The following values are all machine-learning estimates of the named functional's results, rather than calculations or measurements. Some random noise has been added.

We consider the C-Ba pair (C_i–Ba_Al) in theta-Al2O3, for which the ML-HSE06 hybrid DFT E_bind (neutral defects, positive means attraction) is 3.2 eV.
For reference, the ML-r2SCAN meta-GGA work of separation for the Ir (111)/ZrO2 (111) (baddeleyite structure) interface with 1.0e15 atoms/cm² of chlorine (remark: not checked against measurements) is about 0.21 J m-2.
The relaxed film-substrate work of separation for an interface holding 1.2e15 oxygen atoms per square centimetre between Ir (001) and LiTaO3 (10-10) (lithium niobate type) (remark: not checked against measurements), according to ML-r2SCAN meta-GGA, is 0.24 J m-2.
The short answer is that the ML-r2SCAN meta-GGA best-site segregation energy (interface minus semiconductor interior) for interstitial zirconium at the Ge (111) face beneath a layer of Ta2C (remark: an idealized interface) is -1.8 eV.
[ML-HSE06 hybrid DFT] The complex binding energy (neutral defects, energy cost of separating the pair) for the Agᵢ–Crᵢ pair in rutile tin(IV) oxide is 0.74 eV.
Within the ML-HSE06 hybrid DFT approximation, the binding energy (neutral pair from neutral constituents, positive if bound) for the (H_Si + Ta_Ge) complex in zinc-blende SiGe (ordered alloy) takes the value 2.67 eV.
Here the binding energy (positive if they attract) (between neutral defects) for a Hf–Sc defect pair (Hf$_\text{i}$–Sc$_\text{i}$) in hexagonal boron nitride is given by ML-HSE06 hybrid DFT as about 2.0 eV.
The ML-r2SCAN meta-GGA functional places the segregation energy for the Mo3Si/Si (111) interface with one chromium atom in an interstitial position (remark: an idealized interface) at about -1.90 eV.
For the E$_{b}$ (neutral pair from neutral constituents, energy cost of separating the pair) of interstitial Sc next to interstitial vanadium in zinc-blende SiGe (F-43m, an ordered alloy), ML-HSE06 hybrid DFT yields 0.9 eV.
